A machine-learned model estimated all of the following values to approximate the stated functional; they are not calculations or measurements. Some random noise has been added.

The binding energy (cost of moving the two defects far apart, all species neutral) for interstitial Pt and a single Br atom replacing O on neighbouring sites in Al2O3 (C2/m), according to ML-estimated HSE06, is -0.4 eV.
The ML-estimated HSE06 prediction for the neutral-pair binding energy (positive when the pair is more stable than its separate neutral parts) of the first-neighbour pair formed by O at an interstitial site and the Co-on-Si substitution in silicon is 0.4 eV.
[ML-estimated r2SCAN] The relaxed film-substrate work of separation for N-ended ε-Fe2N-type Ta2N(-12-11) coated with Nb(110), with 2.9e14 F atoms per square centimetre at the boundary (remark: not checked against measurements) is 2.57 J/m².
For a single Al interstitial held at the vacancy-centred MgV cluster in silicon, we find the ML-estimated HSE06 trap binding energy (last interstitial only, all species neutral, positive if trapped) to be about 3.5 eV.
The pairwise binding energy for Sc2O3 (Ia-3) containing P on the O sublattice and the Al-on-Sc substitution as nearest neighbours (remark: all defects neutral), according to ML-estimated HSE06, is about 0.4 eV.
In this work, the capture energy (drop in energy on adding one neutral interstitial to the neutral cluster) for a cluster of two Se substituted next to a vacancy in Ge (Fd-3m) after capturing the O interstitial at the ML-estimated HSE06 level is 1.5 eV.
If ML-estimated HSE06 is used for the Li_i defect next to P substituting for O in rutile TiO2, the resulting defect-pair binding energy (all species neutral, positive for attraction) is 1.1 eV.
Here the overall cluster binding energy (all species neutral, positive when more stable than the fully separated parts) for the SB3V cluster in germanium is given by ML-estimated HSE06 as 2.46 eV.
Applied to TiN(001) on Ta2C(01-11) (anti-CdI2 structure) with O at 0.42 monolayer coverage between them (remark: not checked against measurements), ML-estimated r2SCAN gives the relaxed work of separation as 1.0 J/m².
The ML-estimated r2SCAN relaxed work of adhesion for VSi-ended A15-type V3Si(001) coated with Cr(110), with S at an areal density of 3.8 nm^-2 at the boundary (remark: not checked against measurements) is 3.03 J/m2.
The ML-estimated r2SCAN functional places the interfacial dopant segregation energy for Ti5Sn3 on Si(001) with Mg substituting for Si at the interface (remark: an idealized interface) at -2.7 eV.
